# Surrogate-model predictions for possibly hypothetical materials (not calculations)

We ran ML-r²SCAN on tetragonal LaRhGa4Sb2 (P4/mmm) and found that its shear modulus is 22 GPa. When orthorhombic Ta4Si (Pbcm) is calculated with ML-PBEsol, the shear modulus is 85 GPa. We ran ML-r²SCAN on Ba3CdCu4O8 (Pmmm) and found that its shear modulus is 49 GPa. We ran ML-r²SCAN on CuNi2P2 (P4/mmm) and found that its shear modulus is 49 GPa. We ran ML-r2SCAN+U on monoclinic LaNiInRuO6 (P2/c) and found that its shear modulus is 61 GPa. When La3Y12Sc (P4/mmm) is calculated with ML-r²SCAN, the shear modulus is 22 GPa. When MgAl2C2 (P63mc) is calculated with ML-r²SCAN, the shear modulus is 109 GPa. We ran ML-r²SCAN on tetragonal Y2HfZr6Sn4 (P4/m) and found that its shear modulus is 47 GPa. When orthorhombic Ti4Ag (Fmmm) is calculated with ML-r²SCAN, the shear modulus is 40 GPa. When Nd7WSi8O28 (P1) is calculated with ML-r²SCAN, the shear modulus is 50 GPa. When YAlNi3B (P1) is calculated with ML-r²SCAN, the shear modulus is 64 GPa. When orthorhombic VMnBe2 (Amm2) is calculated with ML-r²SCAN, the shear modulus is 104 GPa.